Surrogate-model predictions for possibly hypothetical materials

We ran ML-r2SCAN + spin-orbit coupling on Na12Zn10Cd2Te3Se15 in Cmmm, orthorhombic and found that its linear spin-splitting coefficient for holes is 0.000 eV Å.

When Cr7Ga5Ni2P4O30 in C2 is calculated with ML-r2SCAN+U, the magnetic moment per atom is 0.11 μB per atom.

When Hf3Ca3NiSn2 in P-62m is calculated with ML-DFT-r2SCAN, the elastic modulus c11 is 113 GPa.

We ran ML-r2SCAN+rVV10 on C16H6CoSb10 in P21/c, monoclinic and found that its minimum lattice contribution to the thermal conductivity is 0.70 W m⁻¹ K⁻¹.

We ran ML-DFT-r2SCAN on BaCaV2W4O18 in P21, monoclinic and found that its largest longitudinal component of the piezoelectric stress tensor in any direction is 0.5 C/m².

We ran ML-r2SCAN+rVV10 on Cs2K9NaInSb5 in P212121, orthorhombic and found that its elastic modulus c12 is 8 GPa.

We ran ML-DFT-r2SCAN on CeZr4NiAgP3 in P1, triclinic and found that its cohesive energy per atom is 5.5 eV atom⁻¹.

We ran ML-DFT-r2SCAN on Ni4PtAu2 in P4/m and found that its Young's modulus E is 161 GPa.

When TbCoO3 in P-1, triclinic is calculated with ML-r2SCAN+U, the bulk/shear modulus ratio is 2.2.

When MnCo2Al3 in P-3m1, trigonal is calculated with ML-DFT-r2SCAN, the magnitude of the spin polarisation P at the Fermi energy is 2 %.

When PrKO2 in R-3m, rhombohedral is calculated with ML-DFT-HSE06, the optical birefringence is 0.13.

We ran ML-r2SCAN+rVV10 on SiAsSe3 in P2, monoclinic and found that its predicted rate of change of the minimum vertical gap with the natural logarithm of volume is 1.6 eV.

When Er5SiS4 in I4/m is calculated with ML-DFT-r2SCAN, the average speed of sound is 3.1 km s⁻¹.

When HfZr10ScRu8 in P4/mmm, tetragonal is calculated with ML-DFT-r2SCAN, the reflectivity for light of wavelength 550 nm is 53 %.

When Fr2BiF6 in P-3m1, trigonal is calculated with ML-r2SCAN shifted to the HSE06 gap, the ideal solar cell efficiency for a 0.5 μm thick absorber with direct absorption only is 0 %.

We ran ML-DFT-r2SCAN on LaMn6Sn4As2 in P321 and found that its cohesive energy per atom is 3.5 eV atom⁻¹.